V_Fe⁰ in MnFe₄TaIn₄ [R3m, No. 160] (Fe-rich) was studied in ML-r2SCAN, where its formation enthalpy equals 0.2 eV.
Within ML-r2SCAN, V_Fe⁰ in CaPt₂Fe₄ [P4₂/mnm, No. 136] (Fe-rich) is found to have a formation enthalpy of 1.2 eV.